Calculated results with some random noise added

* 4H-SiC, Be on Si's site next to Ga on Si's site: approximate HSE06 position of the -2/-3 level above the VBM 1.54 eV
* HfO2 [P21/c], Cu migration by the interstitial mechanism, monoclinic, charge +1: approximate r2SCAN migration enthalpy (within the (1 0 0) plane) 2.23 eV
* Al2O3, diffusing Ni interstitials in the 0 charge state, θ-phase: approximate HSE06 hopping barrier for long-range diffusion (along [0 1 0]) 0.69 eV
* diamond cubic Si [Fd-3m], interstitial C next to the Al-on-Si substitution: approximate HSE06 (remark: Al_Si–C_i(+1) can rearrange into a lower defect; Al_Si–C_i can rearrange into a lower defect) Fermi-level-dependent binding energy at the valence band's top 1.22 eV
* α-GaN, In substituting for Ga paired with Mg in place of one Ga atom: approximate HSE06 (remark: a level of In_Ga–Mg_Ga(0) may be missing) charge-conserving binding energy for In_Ga(0) + Mg_Ga(0) → In_Ga–Mg_Ga(0) -0.07 eV
* β-Ga2O3 [C2/m], In_Ga-N_O pair: approximate HSE06 (remark: In_Ga–N_O(+5) can rearrange into a lower defect; the host may rearrange around In_Ga–N_O(+5); In_Ga–N_O(+5) may not be converged; In_Ga–N_O(+4) can rearrange into a lower defect; In_Ga–N_O(+4) has rearranged away from the named sites; In_Ga–N_O(+4) may not be converged; the host may rearrange around In_Ga–N_O(+4)) thermodynamic +5/+4 level above the valence band 1.12 eV